Formula, Symmetry, Case, Theory, Lattice thermal conductivity at a grain size of 100 nm [W m-1 K-1]
Li2CrF5, C2/c, at 300 K, ML-r2SCAN+U, 2.36
cadmium(II) bromide, "R-3m, No. 166", T = 300 K, ML-r2SCAN+rVV10, 1.44
GaGd3O6, "Cmc21, No. 36", T = 300 K, ML-r²SCAN, 3.20
orthorhombic dicalcium stannide, -, T = 300 K, ML-r²SCAN, 1.16
Rb2AuPO4, P21/m, at 300 K, ML-r²SCAN, 0.74
Ba2Co(BO3)2Cl, P21/m, at 300 K, ML-r²SCAN, 1.57
GaSc2LuLi4O8, "P212121, No. 19", T = 300 K, ML-r2SCAN+U, 2.58
NaBr3O8, "P-4, No. 81", T = 300 K, ML-r²SCAN, 0.63
LuBaLiS3, "P42nm, No. 102", T = 300 K, ML-r2SCAN+rVV10, 2.03
Au3Ir2O3, "Pm, No. 6", T = 300 K, ML-r2SCAN+rVV10, 4.9
Ni3B7O13I, "R3c, No. 161", T = 300 K, ML-r2SCAN+U, 2.75
SrSeS3, P21/c, at 300 K, ML-r²SCAN, 0.98
Sr2Mg2P2O, "C2, No. 5", T = 300 K, ML-r2SCAN+rVV10, 2.36
NbScNi2O6, "R3, No. 146", T = 300 K, ML-r2SCAN+U, 5.3
H2PtO2, Pbam, at 300 K, ML-r²SCAN, 12.3
ScSi4Bi3O14, C2/m, at 300 K, ML-r²SCAN, 1.86